To the reader: each result here is what a machine-learned model estimates the named functional would give, not a calculation or measurement. Some random noise has been added.

The total binding energy (fully separated minus clustered, neutral charge states throughout) obtained with surrogate HSE06 hybrid DFT for a vacancy with two Ga and two P on neighbouring lattice sites in diamond-cubic germanium is 3.7 eV.
Going by surrogate r2SCAN meta-GGA, the dopant segregation energy for substitutional As at the junction of ZrGe (FeB type) and Si(111) (remark: an idealized interface) should be -1.3 eV.
The surrogate r2SCAN+rVV10 result for the work of separation (relaxed, with the impurity staying on whichever surface gives the lower energy) of Ga(010) in contact with 4H-structured SiC(11-20) across an interface containing an amount of Mg equivalent to 0.88 ML (remark: this method failed its lab check) is 2.0 J/m².
For a system consisting of the Pt(001)/LiNbO3(11-20) junction incorporating 3.7e14 C atoms per square centimetre (remark: not checked against measurements), the surrogate r2SCAN meta-GGA interfacial work of separation is about 0.5 J/m².
The surrogate HSE06 hybrid DFT prediction for the binding energy (positive if they attract) (between neutral defects) of a complex of a rhenium atom occupying a germanium lattice site and the vanadium interstitial in zinc blende SiGe (F4̄3m, no. 216, ordered alloy phase) is 2.3 eV.
The surrogate r2SCAN meta-GGA data give the bulk-to-interface transfer energy (dopant energy at the best interface site minus that in the semiconductor) for the SrGe/Si(110) interface with a single Ru interstitial (remark: an idealized interface) as -2.21 eV.
Result for rutile-structured GeO2(101) covered first with 10.8 atoms of F per square nanometre and then with Pt(111) (remark: this method failed a lab check: a work of adhesion's change between two substrates), surrogate r2SCAN+rVV10 level, interfacial work of separation (both surfaces relaxed, impurity retained by the one that binds it more strongly): about 1.6 J/m².
For the binding energy (positive if they attract) (between neutral defects) of vanadium on Al's site next to interstitial Zr in theta-Al2O3 (C2/m), surrogate HSE06 hybrid DFT yields about 3.3 eV.
[surrogate r2SCAN+rVV10] The work of separation after relaxation for an overlayer of Pb(001) on TaSi2(10-11) with O at 1.22 monolayer coverage at the buried interface (remark: this method has passed no lab check, and failed one on pairs that react) is about 0.59 J/m².
For a system consisting of Zn on a host lattice site at the interface of Ge(100) with an overlayer of ErGa3 (remark: an idealized interface), the surrogate r2SCAN meta-GGA best-site segregation energy (interface minus semiconductor interior) is -1.3 eV.
The surrogate HSE06 hybrid DFT data give the binding energy for neutral pair from neutral constituents (energy cost of separating the pair) for the complex formed by a Ca-on-Ge substitution and a Br-on-Si substitution in zinc blende SiGe (alloy with ordered site occupancy) as 3.4 eV.
Surrogate r2SCAN+rVV10 work of separation after relaxation for ZrSiO4(100) coated with Ir(001), with 1.1e15 atoms/cm² of C at the boundary (remark: this method failed a lab check: a work of adhesion's change between two substrates): 0.70 J/m².
As for the Mo<sub>i</sub>-W<sub>i</sub> associate in diamond cubic Si, the binding energy E<sub>b</sub> (isolated defects minus complex) for neutral defects with surrogate HSE06 hybrid DFT comes out at 0.93 eV.
With surrogate HSE06 hybrid DFT, the E_bind (neutral defects, energy released on pairing) for a cobalt–oxygen defect pair (Co_Ge–O_i) in zinc-blende SiGe (ordered mixed crystal) is -0.06 eV.
Within the surrogate HSE06 hybrid DFT approximation, the binding energy (positive if they attract) (between neutral defects) for the Na-Al pair (Na_{i}–Al_{i}) in diamond-cubic Ge takes the value 0.58 eV.
